Surrogate-model predictions (not first-principles results).

[ML-r²SCAN+rVV10] MgGaPTe (Pmn21), (010) surface: IP = 5.3 eV
[ML-r2SCAN] Fe₁₃Si₂ (201̄) surface (C2/m): electron work function = 4.1 eV
[ML-HSE06] molybdenum(VI) oxide (010) surface (Cmcm), from the bulk band edges: IP = 8.9 eV
[ML-r2SCAN] amorphous SiO₂–HfO₂ dielectric stack incorporating a layer of U–Th–O with cation fractions of 75% U and 25% Th (remark: a learned potential made the glass; this method failed a lab check; the HfO2 is largely crystalline): threshold voltage shift = -0.24 V
[ML-r²SCAN+rVV10] amorphous indium gallium zinc tungsten oxide (Ga/(In+Ga+Zn+W) = 0.16, Zn/(In+Ga+Zn+W) = 0.11, W/(In+Ga+Zn+W) = 0.07) (remark: a learned potential made the glass): E_form = -1.8 eV per atom
[ML-r²SCAN+rVV10] amorphous Al67Ge17Y16 oxide (remark: a learned potential made the glass): Young's modulus (Y) = 131 GPa
[ML-r²SCAN+rVV10 with HSE06 band edges] hexagonal InN(0001)B/cubic Cs₂ZrCl₆(111) interface: valence band offset Ev(InN) − Ev(Cs₂ZrCl₆) = 3.0 eV
[ML-r2SCAN] RbLi₂Al₂(BO₃)₃ (P2/c) (remark: without LO-TO splitting): highest Γ-point phonon frequency = 1441 1/cm
[ML-r2SCAN] Y6Co4Ni3Ir5Au2 (P21/m): enthalpy of formation = -0.5 eV per atom
[ML-r2SCAN] FeAl2Ge (P21/m): enthalpy of formation = -0.1 eV per atom
[ML-r2SCAN] amorphous magnesium aluminum silicon scandium oxide (Al/(Mg+Al+Si+Sc) = 0.29, Si/(Mg+Al+Si+Sc) = 0.25, Sc/(Mg+Al+Si+Sc) = 0.13) (remark: a learned potential made the glass): E_form = -3.1 eV per atom
[ML-r2SCAN] La₂ScZn (010) surface (Imm2): electron work function = 3.0 eV